A fitted model's guesses (not first-principles results):

[ML-DFT-r2SCAN] BaBe25Te26 in No. 143: bulk modulus = 54 GPa
[an ML model of a dielectric-dependent hybrid+SOC] YScO3–YAlO3 heterointerface, coherently strained to (001)-oriented SrZr0.5Sn0.5O3 (remark: this method failed a lab check): electron barrier from the first layer into the second layer = 0.05 eV